Machine-learning estimates for real and hypothetical materials (not calculations)

Crystal	Space group	Theory	Result
Sc₂HfIr₉	P31m	ML-r2SCAN	electrical resistivity times electron mean free path (ρ·λ) for transport along the best axis 10.1 ×10⁻¹⁶ Ω m²
RbTmHfSe₄	Pnma	ML-r²SCAN+rVV10	average volume per atom 28.4 A^3/atom
Zr₅Ag₃	I4/mcm	ML-r2SCAN	plasmonic quality factor −ε1/ε2 at 633 nm 0.35
PuAuGa	Cmmm	ML-r2SCAN	plasma frequency along the direction where it is highest 2.64 eV